ML-r2SCAN predicts that Fe2Sb3Te6As5 [Cmcm] (at 300 K) has a κ_L (isotopically pure) of 1.80 W/(m K). ML-r2SCAN gives YBiAsBrO4 [P41] (at 300 K) a κ_L (isotopically pure) of 1.19 W/(m K). ML-r2SCAN+U gives MoSi2O7 [No. 66] (evaluated at temperature T = 300 K) a κ_L (isotopically pure) of 3.4 W/(m K). ML-r2SCAN predicts that Na2In2S5 [No. 60] (temperature: 300) has a directionally averaged lattice thermal conductivity κ_l at 300 K for a monoisotopic composition (Peierls–Boltzmann equation, r2SCAN) of 1.00 W/(m K). ML-r2SCAN+rVV10 gives Ba3Sc2In14Sb7P11 [No. 5] (evaluated at temperature T = 300 K) a κ_L (isotopically pure) of 1.75 W/(m K). ML-r2SCAN+rVV10 gives K3VO3S [No. 62] (temperature: 300) a directionally averaged lattice thermal conductivity κ_l at 300 K for a monoisotopic composition (Peierls–Boltzmann equation, r2SCAN) of 0.74 W/(m K). ML-r2SCAN gives Sr4Ca6(O2)(PO4)6 [P-1] (at 300 K) a κ_L (isotopically pure) of 1.56 W/(m K). ML-r2SCAN predicts that Ho2Hf2O7 [No. 12] has a directionally averaged lattice thermal conductivity κ_l at 300 K for a monoisotopic composition (Peierls–Boltzmann equation, r2SCAN) of 5.0 W/(m K). ML-r2SCAN gives CdSn2 [No. 98] (temperature: 300) a directionally averaged lattice thermal conductivity κ_l at 300 K for a monoisotopic composition (Peierls–Boltzmann equation, r2SCAN) of 1.07 W/(m K). ML-r2SCAN gives Sr3Cl2F4 [No. 139] (evaluated at temperature T = 300 K) a κ_L (isotopically pure) of 3.17 W/(m K). ML-r2SCAN+U predicts that SrMnGa4O9 [R32] (at 300 K) has a κ_L (isotopically pure) of 3.7 W/(m K). ML-r2SCAN predicts that SrSc2GeN4 [No. 63] (evaluated at temperature T = 300 K) has a κ_L (isotopically pure) of 8.9 W/(m K). ML-r2SCAN+U gives LuP2O6 [No. 2] (evaluated at temperature T = 300 K) a κ_L (isotopically pure) of 2.96 W/(m K). ML-r2SCAN predicts that NaTaMo2Si6N12 [P-62m] (temperature: 300) has a directionally averaged lattice thermal conductivity κ_l at 300 K for a monoisotopic composition (Peierls–Boltzmann equation, r2SCAN) of 83 W/(m K). ML-r2SCAN predicts that Al2GeO5 [No. 62] (temperature: 300) has a directionally averaged lattice thermal conductivity κ_l at 300 K for a monoisotopic composition (Peierls–Boltzmann equation, r2SCAN) of 15.7 W/(m K). ML-r2SCAN predicts that PdSi64 [R-3m] has a directionally averaged lattice thermal conductivity κ_l at 300 K for a monoisotopic composition (Peierls–Boltzmann equation, r2SCAN) of 9.9 W/(m K). ML-r2SCAN predicts that AgAlSeS [No. 9] (evaluated at temperature T = 300 K) has a κ_L (isotopically pure) of 0.79 W/(m K). ML-r2SCAN predicts that Sc2Ti3Ni4CuSn4Sb [No. 44] (temperature: 300) has a directionally averaged lattice thermal conductivity κ_l at 300 K for a monoisotopic composition (Peierls–Boltzmann equation, r2SCAN) of 9.1 W/(m K). ML-r2SCAN predicts that LaGePO6 [No. 149] (temperature: 300) has a directionally averaged lattice thermal conductivity κ_l at 300 K for a monoisotopic composition (Peierls–Boltzmann equation, r2SCAN) of 9.9 W/(m K). ML-r2SCAN predicts that Pr2CaGeO6 [No. 148] has a directionally averaged lattice thermal conductivity κ_l at 300 K for a monoisotopic composition (Peierls–Boltzmann equation, r2SCAN) of 1.88 W/(m K). ML-r2SCAN gives CaSc4Ge3O13 [No. 173] a directionally averaged lattice thermal conductivity κ_l at 300 K for a monoisotopic composition (Peierls–Boltzmann equation, r2SCAN) of 2.61 W/(m K). ML-r2SCAN predicts that Zn3Bi2Se6 [No. 146] (evaluated at temperature T = 300 K) has a κ_L (isotopically pure) of 0.96 W/(m K). ML-r2SCAN gives C6H6I2N2O [No. 7] a directionally averaged lattice thermal conductivity κ_l at 300 K for a monoisotopic composition (Peierls–Boltzmann equation, r2SCAN) of 1.06 W/(m K). ML-r2SCAN predicts that La24LuIn7O48 [No. 8] (evaluated at temperature T = 300 K) has a κ_L (isotopically pure) of 3.9 W/(m K).